Estimates, from a fitted model

compound | ML-estimated formation enthalpy [eV/atom]
AgPbNO = -0.12
Ta3S8 = -1.0
Li1.21In0.79 = -0.26
TbS2 = -2.0
NaPH2O3 = -1.8
ZrFe = -0.19
Pna21 Cu8GeO6 = -0.79
Ca15Cr3PbO26 = -2.8